Q: What does ML-r²SCAN+U give for MoCrSbO₆ (#102)?
A: The predicted energy band gap is 1.50 eV.